At the ML-r2SCAN meta-GGA level, MnAl7Zn3Cu3Sn3 in Pmm2 shows a modulus of rigidity of 44.1 GPa.
At the ML-r2SCAN+rVV10 level, BaSnO3(100) with a Bi2Te3(0001) overlayer, fit 2 (remark: this method failed a lab check) shows a work of separation W_sep of 0.43 J/m^2.